Surrogate-model predictions

[ML-r2SCAN+rVV10] NaCl(110)/SrMoO4(001) interface: separation work = 0.46 J m-2
[ML-r2SCAN+rVV10] YPtSb(110)/BiPO4(10-10) interface: separation work = 1.59 J m-2
[ML-r2SCAN+rVV10] P6/mmm YGa2(11-20) on P63/mmc Ta2AlC(0001): separation work = 3.76 J m-2
[ML-r2SCAN+rVV10] Ti(10-11)/Ba3MgNb2O9(01-11) interface (remark: this method failed a lab check: work of separation): separation work = 3.1 J m-2
[ML-r2SCAN+rVV10] F-43m ZnS(110) on Fm-3m NaI(100): separation work = 0.21 J m-2
[ML-r2SCAN+rVV10] Fm-3m Ag(110) on P63/mmc Pt2Si3(0001): separation work = 1.99 J m-2
[ML-r2SCAN+rVV10] Ru5Si3(100)/ZrSiSe(001) interface: separation work = 1.55 J m-2
[ML-r2SCAN+rVV10] Pt2Ge3(100)/Tl(0001) interface: separation work = 1.8 J m-2
[ML-r2SCAN+rVV10] F-43m GaAs(110) on Cmc21 Bi2GeO5(100): separation work = 1.13 J m-2
[ML-r2SCAN+rVV10] Pm-3n Cr3Si(110) on Fm-3m Rb2Se(110) (remark: this method failed a lab check: work of separation): separation work = 1.04 J m-2
[ML-r2SCAN+rVV10] Fm-3m Ir(111) on P-3m1 BaMg2P2(0001) (remark: this method failed a lab check: work of separation): separation work = 2.24 J m-2
[ML-r2SCAN+rVV10] NbSe2(0001)/Ag3Sn(100) interface: separation work = 0.9 J m-2
[ML-r2SCAN+rVV10] MoC(10-10)/CaTi2O4(010) interface: separation work = 2.68 J m-2
[ML-r2SCAN+rVV10] FeNi3(100)/LaRh(010) interface: separation work = 2.83 J m-2
[ML-r2SCAN+rVV10] Ti-terminated tetragonal perovskite-type PbTiO3(100) with a CoAl(110) overlayer (remark: this method failed a lab check: a work of adhesion's change between two substrates): ideal work of separation (W_sep) = 1.95 J m-2
[ML-r2SCAN+rVV10] TiSi(001)/PdSi(101) interface: separation work = 2.47 J m-2
[ML-r2SCAN+rVV10] Fm-3m Al(111) on Im-3m Ta(100): separation work = 3.85 J m-2
[ML-r2SCAN+rVV10] P212121 GeF2(101) on R-3m Ba3Nb2O8(0001): separation work = 0.79 J m-2
[ML-r2SCAN+rVV10] Co2MnSi(110)/AlGaAs2(001) [zincblende (100)] interface (remark: this method failed a lab check: work of separation): separation work = 1.7 J m-2
[ML-r2SCAN+rVV10] I4/mmm Rb2HgO2(101) on P-3m1 CaMg2Bi2(0001): separation work = 0.78 J m-2
[ML-r2SCAN+rVV10] Sr2Si(010)/LaCuOSe(101) interface: separation work = 1.31 J m-2
[ML-r2SCAN+rVV10] CaMg2N2(0001)/InSe(0001) (P6_3/mmc) interface: separation work = 0.42 J m-2
[ML-r2SCAN+rVV10] OsAl2(101)/RuTe2(111) interface: separation work = 2.45 J m-2
[ML-r2SCAN+rVV10] Pbam Ru5Si3(010) on I4/mcm CoSn2(100): separation work = 2.47 J m-2